Machine-learning estimates, not calculations

IGZO (InGaZnO₄) [P2/m], gallium–indium divacancy, alloy with ordered site occupancy / surrogate HSE06 hybrid DFT / association energy for V_Ga⁰ + V_In⁻³ ⇌ (V_Ga–V_In)⁻³ (> 0 is attractive): 0.59 eV
θ-alumina [C2/m], interstitial iron (Feᵢ) diffusion, charge state +2 / surrogate r2SCAN meta-GGA / migration barrier: 0.61 eV
zinc-blende InP [F-43m], As on P's site next to Cd on In's site / ML-predicted HSE06 hybrid DFT / association energy for As_P⁰ + Cd_In⁻¹ ⇌ (As_P–Cd_In)⁻¹ (> 0 is attractive): 0.01 eV
wurtzite aluminum nitride, aluminum on the nitrogen site adjacent to a germanium atom occupying an aluminum lattice site / estimated HSE06 hybrid DFT / association energy for Al_N⁰ + Ge_Al⁺¹ ⇌ (Al_N–Ge_Al)⁺¹ (> 0 is attractive): 1.34 eV
4H-silicon carbide [P6₃mc], vacancy-mediated indium diffusion on the silicon sublattice, charge state +3 / surrogate r2SCAN meta-GGA / migration barrier: 5.4 eV
rocksalt tantalum carbide [Fm3̄m], vacancy-mediated arsenic diffusion on the carbon sublattice / estimated r2SCAN meta-GGA / migration barrier: 5.4 eV
rutile GeO2 [P42/mnm], Cu on Ge's site next to Si on O's site / ML-predicted HSE06 hybrid DFT (remark: shallow levels aren't counted) / (+1/+2) thermodynamic transition level above the valence band edge: 1.84 eV
m-hafnium oxide, tantalum atom occupying a hafnium lattice site adjacent to copper at an interstitial site / ML-predicted HSE06 hybrid DFT / association energy for Ta_Hf⁰ + Cuᵢ⁺¹ ⇌ (Ta_Hf–Cuᵢ)⁺¹ (> 0 is attractive): 0.34 eV
alpha-gallium nitride, phosphorus atom occupying a gallium lattice site adjacent to a nitrogen interstitial / ML-HSE06 hybrid DFT / association energy for Fermi level in the middle of the gap (> 0 is attractive): 1.14 eV
BN [F-43m], Si on B's site next to interstitial Mn / ML-predicted HSE06 hybrid DFT / association energy for Si_B⁺¹ + Mnᵢ⁰ ⇌ (Si_B–Mnᵢ)⁺¹ (> 0 is attractive): 0.59 eV
β-Si3N4 [P63/m], Fe on Si's site next to Mg on Si's site / surrogate HSE06 hybrid DFT (remark: shallow levels aren't counted) / (−4/−3) thermodynamic transition level below the conduction band edge: 0.85 eV
ceria (CeO₂), fluorine atom occupying an oxygen lattice site adjacent to a lutetium atom occupying a cerium lattice site / surrogate HSE06 hybrid DFT (remark: shallow levels aren't counted) / (0/+1) thermodynamic transition level above the valence band edge: 0.6 eV
HfSiO4 [I41/amd], Be on Si's site next to N on O's site / ML-estimated HSE06 hybrid DFT (remark: shallow levels aren't counted) / (+3/+4) thermodynamic transition level above the valence band edge: 1 eV
α-quartz silica [P3₂21], interstitial tellurium (Teᵢ) diffusion, charge state -2 / estimated HSE06 hybrid DFT / migration barrier: 0.65 eV
monoclinic gallium oxide, calcium atom occupying a gallium lattice site adjacent to cobalt at an interstitial site / estimated HSE06 hybrid DFT / association energy for Fermi level at the conduction band minimum (> 0 is attractive): 0.59 eV
orthorhombic yttrium fluoride [Pnma], interstitial calcium (Caᵢ) diffusion, charge state +2 / ML-estimated r2SCAN meta-GGA / migration barrier: 1.59 eV